Learned estimates of DFT results (not calculations):

Formula & Symmetry & Functional & Result \\
\hline
orthorhombic Sn₃Ga₃Zn₉Mg₉La₈ & Amm2 & ML-r²SCAN & predicted E_gap 0.00 eV \\
NiGe/Ga₂AsSb(001) Schottky contact & - & ML-r²SCAN & specific interfacial energy 0.94 J/m^2 \\